At the ML-r²SCAN with hybrid band edges level, the a-TiO2–3C-SiC interface (remark: a learned potential made the glass; this method failed a lab check) shows an electron injection barrier of 0.71 eV. According to ML-r²SCAN with hybrid band edges, amorphous Ta0.6Zr0.4O2.3 on monolayer MoTe2 (remark: a learned potential made the glass; this method failed a lab check) has an electron injection barrier of 0.74 eV. At the ML-r²SCAN with hybrid band edges level, the a-B0.9Ta0.1O1.6–GaN interface (remark: a learned potential made the glass; this method failed a lab check) shows an electron injection barrier of 3.37 eV. At the ML-r²SCAN with hybrid band edges level, the a-Sc2Sn2O7–single-layer WSe2 interface (remark: a learned potential made the glass; this method failed a lab check) shows an electron injection barrier of -0.31 eV. According to ML-r²SCAN with hybrid band edges, the a-In0.7Si0.3O1.65–GaN interface (remark: a learned potential made the glass; this method failed a lab check) has an electron injection barrier of -0.52 eV. At the ML-r²SCAN with hybrid band edges level, the a-Ta0.8Nd0.2O2.3–4H-SiC interface (remark: a learned potential made the glass; this method failed a lab check; 4f levels left out) shows an electron injection barrier of 0.36 eV. At the ML-r²SCAN with hybrid band edges level, the a-Mg0.7Hf0.3O1.3–Ge interface (remark: a learned potential made the glass; this method failed a lab check) shows an electron injection barrier of 2.65 eV. At the ML-r²SCAN with hybrid band edges level, the a-DyNbO4–4H-SiC interface (remark: a learned potential made the glass; this method failed a lab check; 4f levels left out) shows an electron injection barrier of -0.24 eV. According to ML-r²SCAN with hybrid band edges, the a-Sc0.9Si0.1O1.55–In2AsP interface (remark: a learned potential made the glass; this method failed a lab check) has an electron injection barrier of 3.16 eV. According to ML-r²SCAN with hybrid band edges, amorphous Lu2O3 on SiGe (remark: a learned potential made the glass; this method failed a lab check) has an electron injection barrier of 2.07 eV. According to ML-r²SCAN with hybrid band edges, the a-Ti0.8Si0.2O2–single-layer WS2 interface (remark: a learned potential made the glass; this method failed a lab check) has an electron injection barrier of 0.27 eV. At the ML-r²SCAN with hybrid band edges level, the a-Lu2Zr2S7–InAlAs2 interface (remark: a learned potential made the glass; this method failed a lab check) shows an electron injection barrier of 0.89 eV. According to ML-r²SCAN with hybrid band edges, the a-Ti0.8Mg0.2O1.8–single-layer MoTe2 interface (remark: a learned potential made the glass; this method failed a lab check) has an electron injection barrier of 0.28 eV. At the ML-r²SCAN with hybrid band edges level, the a-Ba0.7Al0.3O1.15–Si interface (remark: a learned potential made the glass; this method failed a lab check) shows an electron injection barrier of 1.37 eV. According to ML-r²SCAN with hybrid band edges, the a-Al0.8Ta0.2O1.7–GaN interface (remark: a learned potential made the glass; this method failed a lab check) has an electron injection barrier of 2.39 eV. According to ML-r²SCAN with hybrid band edges, the a-Hf0.7Zr0.3O1.45P0.36–GaN interface (remark: a learned potential made the glass; this method failed a lab check) has an electron injection barrier of 1.16 eV.